# Properties predicted by machine learning for possibly hypothetical materials (not simulated directly)

ML-r²SCAN run on ScYAl (Pnma, no. 62), (1 1 2)-oriented surface finished: work function = 3.5 eV